ML estimates for real and hypothetical materials

## KTl2MgF5 (space group No. 71)
ML-r2SCAN meta-GGA results
E_form (SOC): -2.73 eV per atom